# Neural-network predictions for known or invented materials

ML-DFT (r2SCAN) gives orthorhombic Na2Ge(OH)6 (Pbcn) a low-frequency dielectric constant of 5.88.

ML-r2SCAN and HSE06 gives KNaBa2(BO3)2 (C2/m) a low-frequency dielectric constant of 10.4.

ML-DFT (r2SCAN) predicts that monoclinic Ag2SiS3 (Cc) has a low-frequency dielectric constant of 9.5.

ML-r2SCAN and r2SCAN+rVV10 gives monoclinic Na2MnHf2Se6 (C2/m) a low-frequency dielectric constant of 19.3.

ML-r2SCAN and r2SCAN+rVV10 gives orthorhombic Ba2CdAs2 (Cmc2_1) a low-frequency dielectric constant of 17.5.

ML-DFT (r2SCAN) gives hexagonal Er(ClO4)3 (P6_3/m) a low-frequency dielectric constant of 6.31.

ML-r2SCAN+U and HSE06 predicts that orthorhombic Mn2FeV3O8 (Pmn2_1) has a low-frequency dielectric constant of 15.9.

ML-DFT (r2SCAN) gives hexagonal NaPO3NH3 (P6_3) a low-frequency dielectric constant of 5.39.

ML-r2SCAN+U and HSE06 gives RhW3(PN4)6 (P1) a low-frequency dielectric constant of 11.4.

ML-hybrid DFT (HSE06) predicts that cubic SrTb2O4 (Fd-3m) has a low-frequency dielectric constant of 13.4.

ML-r2SCAN and r2SCAN+rVV10 predicts that monoclinic PdSiSe3 (C2/m) has a low-frequency dielectric constant of 9.1.

ML-DFT (r2SCAN) gives EuAlSiO5 (Pbam) a low-frequency dielectric constant of 12.0.